Values estimated by a neural network for possibly hypothetical materials (not first-principles results).

crystal; symmetry; case; theory; remark; result
Y3Co6Sn5(100); No. 71; -; ML-r²SCAN; -; surface energy 1.27 J/m²
P-3m1 tin diselenide (0001) with a Pnma barium chloride (001) overlayer; -; -; ML-r²SCAN+rVV10; this method failed a lab check; work of separation 0.24 J/m²
Li4TaNbV2O12; No. 15; temperature: 300 K; ML-r²SCAN; -; isotopically pure lattice thermal conductivity 2.84 W/(m K)
ZrMo2/SiGe(110) Schottky contact; -; -; ML-r²SCAN with HSE06 band edges; this method failed a lab check; electron barrier 0.54 eV